Estimates, from a fitted model

# ML-estimated Vickers hardness [HV]; ML-estimated heat of formation [eV per atom]; ML-estimated volume per atom [Å³/atom]
LuFe1.85Ru0.15 is 686, -0.21, 15.9
Pm-3m YbNi3N is 614, -0.63, 11.8
Cr2C is 1565, -0.16, 9.6
La0.95Dy0.05Ge3 is 253, -0.58, 22
GaH3O3 is 348, -1.48, 8.0
CeEu3Sc6S14 is 349, -2.29, 21
KInF4 is 116, -2.90, 15.9
PrSSn2 is 200, -1.14, 26